Approximate values from a learned model for possibly hypothetical materials (not simulated directly):

* monoclinic rhodium palladium silicide Rh3PdSi4 in Pm: ML-r2SCAN volume-normalised absorption cross-section of a small spherical particle in water over 400–700 nm 9.4 μm²/μm³
* Ta4NbAl5Ni3Ru3 in P-6m2: ML-r2SCAN volume-normalised absorption cross-section of a small spherical particle in water over 400–700 nm 10.3 μm²/μm³
* monoclinic intermetallic SrMg11Cu in C2/m: ML-r2SCAN volume-normalised absorption cross-section of a small spherical particle in water over 400–700 nm 10.3 μm²/μm³
* Pr3IrBr3 in I4132: ML-r2SCAN+rVV10 volume-normalised absorption cross-section of a small spherical particle in water over 400–700 nm 10.6 μm²/μm³
* hexagonal intermetallic Tb3HfBi5 in P63/mcm: ML-r2SCAN+rVV10 volume-normalised absorption cross-section of a small spherical particle in water over 400–700 nm 12.3 μm²/μm³
* orthorhombic intermetallic TaMnNiPt in Pmmm: ML-r2SCAN volume-normalised absorption cross-section of a small spherical particle in water over 400–700 nm 8.84 μm²/μm³
* orthorhombic intermetallic Y3Cu2W3 in Cmcm: ML-r2SCAN volume-normalised absorption cross-section of a small spherical particle in water over 400–700 nm 13.9 μm²/μm³
* tetragonal titanium gallium antimonide TiGa2Sb in P4/mmm: ML-r2SCAN volume-normalised absorption cross-section of a small spherical particle in water over 400–700 nm 11.7 μm²/μm³
* monoclinic yttrium thorium carbide YTh3C4 in P2/c: ML-r2SCAN volume-normalised absorption cross-section of a small spherical particle in water over 400–700 nm 17.7 μm²/μm³
* tetragonal intermetallic La5Ag4Al in P4/mmm: ML-r2SCAN volume-normalised absorption cross-section of a small spherical particle in water over 400–700 nm 24.5 μm²/μm³
* Au8InAl2 in C2/m: ML-r2SCAN volume-normalised absorption cross-section of a small spherical particle in water over 400–700 nm 15.5 μm²/μm³
* tetragonal Ba4Sr2Cu12Sb3As9 in I4/mmm: ML-r2SCAN volume-normalised absorption cross-section of a small spherical particle in water over 400–700 nm 17.0 μm²/μm³
* rhombohedral intermetallic La4Ni2Ir in R-3m: ML-r2SCAN volume-normalised absorption cross-section of a small spherical particle in water over 400–700 nm 15.5 μm²/μm³
* monoclinic intermetallic Ag5Al2Ga4 in C2/m: ML-r2SCAN volume-normalised absorption cross-section of a small spherical particle in water over 400–700 nm 8.86 μm²/μm³
* Ca2YIn in P4mm: ML-r2SCAN volume-normalised absorption cross-section of a small spherical particle in water over 400–700 nm 36.1 μm²/μm³
* cubic intermetallic BaLaAu2 in Fm-3m: ML-r2SCAN volume-normalised absorption cross-section of a small spherical particle in water over 400–700 nm 35.1 μm²/μm³
* orthorhombic La6Tb2Ga6GeSe12 in Cmmm: ML-r2SCAN+rVV10 volume-normalised absorption cross-section of a small spherical particle in water over 400–700 nm 10.2 μm²/μm³
* hexagonal strontium calcium carbide Sr2CaC18 in P63/mmc: ML-r2SCAN volume-normalised absorption cross-section of a small spherical particle in water over 400–700 nm 53.2 μm²/μm³
* tetragonal intermetallic MgPd12Pb3 in P4/mmm: ML-r2SCAN volume-normalised absorption cross-section of a small spherical particle in water over 400–700 nm 13.6 μm²/μm³
* hexagonal intermetallic LaNiZn in P63/mmc: ML-r2SCAN volume-normalised absorption cross-section of a small spherical particle in water over 400–700 nm 18.2 μm²/μm³
* tetragonal calcium iridium palladium arsenide Ca2IrPd3As4 in P-4m2: ML-r2SCAN volume-normalised absorption cross-section of a small spherical particle in water over 400–700 nm 26.0 μm²/μm³
* monoclinic barium zinc silver antimonide BaZnAg2Sb6 in P21/m: ML-r2SCAN+rVV10 volume-normalised absorption cross-section of a small spherical particle in water over 400–700 nm 12.1 μm²/μm³
* tetragonal gold rhodium oxide AuRhO4 in I41md: ML-r2SCAN+U volume-normalised absorption cross-section of a small spherical particle in water over 400–700 nm 15.1 μm²/μm³
* tetragonal intermetallic SrPtZnSn2 in P4mm: ML-r2SCAN volume-normalised absorption cross-section of a small spherical particle in water over 400–700 nm 19.8 μm²/μm³